strontium metaniobate (SrNb2O6) in Pbcn, (111) slab, from the bulk band edges by ML-r2SCAN+U => VBM depth below vacuum 7.44 eV